Surrogate-model predictions for possibly hypothetical materials:

Sr2GaS4 (R3m) by ML-hybrid DFT (HSE06) → estimated band gap 1.11 eV
MgBeSi2As4 (I-4) by ML-G0W0 with spin-orbit coupling → estimated band gap 1.91 eV
H2AgSeS (P2_1/m) by ML-hybrid DFT (HSE06) → estimated band gap 0.06 eV
HoRhSb (F-43m) by ML-hybrid DFT (HSE06) (remark: 4f levels left out) → estimated band gap 0.00 eV